Within ML-r2SCAN meta-GGA, the Hf₅Sn₃/GaP(100) interface is found to have an interfacial energy per unit area (γ_int) of 0.0 J m⁻².
Ga₅Ba₆Cs₄P₅ in Pc was studied in ML-HSE06 hybrid DFT, where its predicted band gap E_g equals 0.1 eV.
Within ML-r2SCAN+rVV10 with HSE06 band edges, a PdCoO₂(0001) contact to Sb₂Te₃(0001) (remark: this method failed a lab check) is found to have an n-type Schottky barrier of -0.2 eV.
Lu₅As₄Ge₁₀ in P4₂/m was studied in ML-r2SCAN meta-GGA, where its predicted band gap E_g equals 0.0 eV.
Within ML-r2SCAN meta-GGA, melt-quenched amorphous Ge₀.₄₈As₀.₄₈S₀.₀₄ (remark: a learned potential made the glass) is found to have a static k value of 22.
Within ML-r2SCAN meta-GGA, WPt5Au4 in P4/mmm is found to have a plasma frequency ω_p of 5.9 eV.
Within ML-r2SCAN meta-GGA, BeMn₂Sb₂ in P4₂/nmc is found to have a modulus of rigidity (G) of 30 GPa.
Within ML-r2SCAN+rVV10 with HSE06 band edges, P4/mmm MnIr(110) on Cmcm CsCuO(110) (remark: this method failed a lab check) is found to have an n-type Schottky barrier of 1.5 eV.
Within ML-HSE06 hybrid DFT, melt-quenched amorphous Ti₀.₃₃Si₀.₃₂Y₀.₂₃Mg₀.₁₂O₁.₇₆₅ (remark: a learned potential made the glass) is found to have a predicted E_gap (incl. tail states) of 4.5 eV.
a (011̄2)-oriented In₂AsP surface in R3m was studied in an ML model of the study of adsorption in HSE06 (starting from r2SCAN+rVV10's structures), where its ΔE_O* (HSE06) equals 1.1 eV.
amorphous Zr89Y11 oxide was studied in ML-r2SCAN+rVV10 (remark: a learned potential made the glass), where its density equals 5.5 g/cm3.
Within ML-r2SCAN meta-GGA, MnW on amorphous ZrO2 with 4.5 O/nm² between them (remark: a learned potential made the glass) is found to have a W_sep (unrelaxed) of 3.2 J m⁻².
a (0001)-oriented Y₂LiTe₄ surface in R3̄m was studied in ML-RPBE, where its RPBE-calculated nitrogen adsorption energy ΔE_N* equals 1.7 eV.
melt-quenched amorphous TaGaOxNy (Ta:Ga = 57:43, O:N = 60:40) was studied in an ML model of a learned potential, where its density equals 6.1 g/cm3.
Within ML-r2SCAN with HSE06's shift, amorphous Hf51Si32Ta17 oxynitride with 5% N (remark: a learned potential made the glass; this method failed a lab check) is found to have a predicted Tauc gap of 4.7 eV.
An interstitial hydrogen atom (Hᵢ) in AlGaAs₂ in P4̄m2 (in the growth environment that most promotes this defect) was studied in ML-r2SCAN with HSE06 band edges (remark: further charges may be stable), where its formation energy with the Fermi level at midgap equals 2.1 eV.